Estimated by a model fitted to DFT

At the ML-HSE06 level, the complex formed by Si replacing O and Y replacing Hf in monoclinic HfO2 (space group #14) (remark: shallow levels aren't counted) shows a donor level (+/0) above E_v of 3.17 eV.
At the ML-HSE06 level, Y on Ga's site next to interstitial Ni in zinc-blende GaAs (space group F-43m) (remark: shallow levels aren't counted) shows a double donor level (2+/+) above E_v of 0.04 eV.
At the ML-HSE06 level, the complex formed by Co in an interstitial position and H in an interstitial position in Si (remark: shallow levels aren't counted) shows a transition level (2+/0) above E_v of 0.06 eV.
According to estimated HSE06, the complex formed by F replacing N and Ga replacing O in sinoite (Si2N2O) (remark: shallow levels aren't counted) has a triple donor level (3+/2+) above E_v of 0.98 eV.
At the ML-estimated HSE06 level, Te on O's site next to Ti on Hf's site in HfZrO4 (space group Pc) (an ordered alloy) (remark: shallow levels aren't counted) shows a transition level (4+/2+) above E_v of 1.46 eV.
According to ML-predicted HSE06, the complex formed by Sn replacing Ga and a N self-interstitial in GaN (remark: shallow levels aren't counted) has a donor level (+/0) above E_v of 1.79 eV.
At the ML-predicted HSE06 level, the complex formed by In replacing Si and Cr in an interstitial position in beta-Si3N4 (remark: shallow levels aren't counted) shows an acceptor ionization energy (0/−) of 4.12 eV.
At the ML-estimated HSE06 level, the complex formed by K replacing In and Sn replacing In in bixbyite In2O3 (remark: shallow levels aren't counted) shows a double donor level (2+/+) above E_v of 0.17 eV.